{"compound": "NSn", "space_group": "P-4m2, No. 115", "method": "ML-r2SCAN+rVV10", "vibrational free energy (600 K) [meV/atom]": -74}